Compound & Space group & Case & Theory & Remark & Result \\
\hline
amorphous Hf0.52Ga0.31Zn0.17O1.68 & - & - & ML-r2SCAN & a learned potential made the glass & dielectric constant κ (static) 16 \\
K(110) on ZrO2(100) (polar orthorhombic hafnia structure) & - & - & ML-r2SCAN+rVV10 & this method failed a lab check & ideal work of separation 0.6 J m-2 \\
AgPd & I41/amd & (1 0 1) facet & ML-r2SCAN & - & work function Φ 4.7 eV \\
amorphous Sn0.76Ga0.15Zn0.09O1.84 & - & - & ML-r2SCAN+rVV10 & a learned potential made the glass & E 128 GPa \\
niobium(110) contact to monolayer α-In2Se3 (tetrahedral indium down) & - & - & ML-r2SCAN+rVV10 & - & work per unit area to rigidly separate the interface 5.5 J m-2 \\
Li5Mn2Ni3O10 & P1 & - & ML-r2SCAN+U & - & bulk modulus K 135 GPa \\
BCaZn2 & P6222 & - & ML-r2SCAN & - & predicted band gap 0.0 eV \\
amorphous Ge18As16Se66 & - & - & ML-r2SCAN+rVV10 & a learned potential made the glass & ρ 4.2 g/cm³ \\
ZnCo2SiS6 & C2/m & - & ML-r2SCAN+rVV10 & - & E_f -0.6 eV/atom \\
As3Cd8K3P9 & P212121 & - & ML-r2SCAN & - & directionally averaged lattice thermal conductivity κl at 300 K for a monoisotopic composition (Peierls–Boltzmann equation, r2SCAN) 0.9 W/(m·K) \\
Nb9O21(VO4) & C2 & - & ML-r2SCAN & - & valence-band hole effective mass 5 m₀ \\
TaW2Zr & P4/mmm & - & ML-r2SCAN & - & Drude plasma energy ħΩ_p 7.3 eV \\
S2TeZr & P21/m & - & ML-r2SCAN+rVV10 & - & valence-band hole effective mass 0.4 m₀ \\
Al3In2S3 & P63/mmc & (0001) facet & ML-r2SCAN & - & work function Φ 3.9 eV \\
GdLa4Nb2O18V5 & P-1 & - & ML-r2SCAN & - & electron band mass 4 m₀ \\
AuTeY2 & Cmcm & (0 1 0) facet & ML-r2SCAN & - & work function Φ 3.5 eV \\
YRh5 on ZnS(001) & - & - & ML-r2SCAN & - & interfacial energy per unit area (γ_int) -0.5 J m-2 \\
BaRh2Cu3 & Imm2 & (101) surface & ML-r2SCAN & - & γ_surf 1.2 J m-2 \\
interface of Al0.3125Ga0.6875P with In0.125Al0.625Ga0.25P, (001) orientation, at the in-plane lattice constant of Al0.4375Ga0.5625As & - & - & ML-HSE06 + spin-orbit coupling & this method failed a lab check & conduction band step from Ga0.6875Al0.3125P to In0.125Al0.625Ga0.25P 0.0 eV \\
Ba2LaRuO6 & P21/c & - & ML-r2SCAN+U & without LO-TO splitting & highest optical phonon frequency at Γ 736 cm-1 \\
Sc2Nb5Pt3Al20 & Cmmm & - & ML-r2SCAN & - & bulk modulus K 137 GPa \\
amorphous C0.57N0.25B0.18 (mass density 3.011 g cm⁻³) & - & - & ML-r2SCAN+rVV10 & a learned potential made the glass & E 559 GPa \\
R3m MoS2(0001) on Pn-3m Cu2O(111) & - & - & ML-r2SCAN+rVV10 & this method failed a lab check & ideal work of separation 0.7 J m-2 \\
amorphous S0.63Te0.22Al0.15 & - & - & ML-r2SCAN+rVV10 & a learned potential made the glass & ΔE_form -0.3 eV/atom \\
AlAs0.875Sb0.125/AlAs0.875P0.125 on In0.8125Ga0.1875As(001) & - & - & ML-HSE06 + spin-orbit coupling & this method failed a lab check & conduction band step from AlAs0.875Sb0.125 to AlAs0.875P0.125 -0.1 eV \\
NbRh3 on top of boron arsenide (001) & - & - & ML-r2SCAN & - & interfacial energy per unit area (γ_int) 1.0 J m-2 \\
Na2SeO3 & P-3m1 & - & ML-HSE06 & - & E_f -1.4 eV/atom \\
interface of gallium arsenide with Al0.5625Ga0.4375As0.375Sb0.625, (001) orientation, at the in-plane lattice constant of ZnS0.25Te0.75 & - & - & ML-HSE06 + spin-orbit coupling & this method failed a lab check & valence band step from Al0.5625Ga0.4375As0.375Sb0.625 to GaAs -0.1 eV \\
SrSbCuSe3 & Cmcm & - & ML-r2SCAN & - & static dielectric constant 87 \\
PF3 (trifluorophosphine) & Pna21 & - & ML-r2SCAN+rVV10 & - & valence-band hole effective mass 3.0 m₀ \\
amorphous Al0.39Si0.4Mg0.21O1.59 & - & - & ML-r2SCAN & a learned potential made the glass & energy of formation per atom -3.0 eV/atom \\
nickel disilicide (111) contact to monolayer gallium selenide & - & - & ML-r2SCAN+rVV10 with HSE06 band edges & this method failed a lab check & n-type barrier height 1.2 eV \\